Machine-learning estimates, not calculations

* zinc-blende CdTe, chlorine substituting for tellurium next to phosphorus replacing a tellurium atom: estimated HSE06 binding energy (positive if they attract) (Fermi level at the valence band's top) 0.11 eV
* ZB GaAs, Be interstitial and the Se-on-As substitution side by side: estimated HSE06 reaction energy gain for Se_As(+1) + Be_i(0) → Se_As–Be_i(+1) 0.3 eV
* wurtzite ZnO, As_Zn-Ga_Zn complex: ML-estimated HSE06 binding energy of the pair in charge state +2 -0.4 eV
* wurtzite AlN, 1NN complex of the Mn_Al substitutional defect with interstitial O: estimated HSE06 energy lowering upon pairing, Mn_Al(+1) + O_i(0) → Mn_Al–O_i(+1) 0.66 eV